(02-21)-oriented Ba2CoRh3 surface (R-3m) by ML-r2SCAN => E_vac − E_F 2.54 eV
Ag4AlTe2Cl3 (I-4m2) by ML-r2SCAN => optical dielectric constant calculated with r2SCAN 5.36
SrO(001) covered by TiAl(101) by ML-r²SCAN+rVV10 with HSE06 band edges => barrier height Φ_Bn 1.02 eV
Li6BeO4 (P63mc) by ML-r²SCAN, quasi-harmonic to first order => r²SCAN orientation-averaged coefficient of linear thermal expansion at 300 K 17.0 ×10⁻⁶ K⁻¹
NiRhSnTe (P21/m) by ML-r2SCAN => bulk resistivity at room temperature 26.7 micro-ohm cm
(001)-oriented (PO2)W2Br13 surface (P-1) by ML-r²SCAN+rVV10 => ionization potential 6.93 eV
CoAl(100) covered by Sc5Si3(10-10) by ML-r²SCAN+rVV10 (remark: this method failed a lab check) => work of separation per unit area 4.84 J m-2
MnNpI6 (C2) by ML-r²SCAN+U and HSE06 => total (electronic + ionic) dielectric constant 8.2